formula, symmetry, case, functional, remark, result
CrTi3O3N3(11-20) slab, R3, -, ML-PBEsol, -, IP 5.23 eV
Ba(OH)F, Pnma, missing F atom (VF), ML-DD-RSH-CAM, further charges may be stable, (-/0) CTL above the VBM 7.99 eV
monolayer α-In2Se3 (octahedral In down) on V(110), -, -, ML-r2SCAN+rVV10, -, ideal work of separation (unrelaxed) 6.05 J/m²
Pd3Ag5(01-18) slab, R-3m, -, ML-r2SCAN, -, work function 4.62 eV
LaRu2CP, Cmcm, -, ML-r2SCAN, -, predicted energy band gap 0.00 eV
Pt3InN, Pm-3m, -, ML-PBEsol, -, electron-phonon resistivity at 300 K 37.9 micro-ohm cm
amorphous 78.7TiO2·14.9SiO2·6.4Bi2O3, -, -, ML-r2SCAN+rVV10, a learned potential made the glass, Young's modulus of elasticity 101 GPa
monolayer GaSe on VS2, -, -, ML-r2SCAN+rVV10 with HSE06 band edges, this method failed a lab check, barrier height ΦBn 2.08 eV